Machine-learning estimates, not calculations

## α-quartz SiO2 (P3221), niobium-sodium pair (Nb_Si–Na_i)
estimated HSE06 results
remark: shallow levels aren't counted
(2+/+) double donor level above the valence band: 3.43 eV

## hexagonal BN, beryllium-yttrium pair (Be_B–Y_B)
ML-predicted HSE06 results
remark: shallow levels aren't counted
(0/-) acceptor level above the valence band: 2.31 eV

## HfO2 (Pca21), Lu on Hf's site next to interstitial N
ML-estimated HSE06 results
remark: shallow levels aren't counted
(+/0) donor level above the valence band: 2.12 eV

## 3C-SiC (F-43m), vacancy-nickel pair (V_C–Ni_i)
ML-estimated HSE06 results
remark: shallow levels aren't counted
(+/0) donor level above the valence band: 1.61 eV

## Si-I, vacancy-iron pair (V_Si–Fe_i)
ML-HSE06 results
remark: shallow levels aren't counted
(+/0) donor level above the valence band: 0.12 eV

## beta-Ga2O3 (C2/m), fluorine-gallium pair (F_O–Ga_O)
ML-estimated HSE06 results
remark: shallow levels aren't counted
(6+/4+) transition level above the valence band: 1.13 eV

## cubic diamond (C), bismuth-carbon pair (Bi_C–C_i)
surrogate HSE06 results
remark: shallow levels aren't counted
(2+/+) double donor level above the valence band: 0.12 eV

## bixbyite In2O3 (Ia-3), As on In's site next to interstitial Cl
ML-estimated HSE06 results
remark: shallow levels aren't counted
(3+/+) transition level above the valence band: 1.67 eV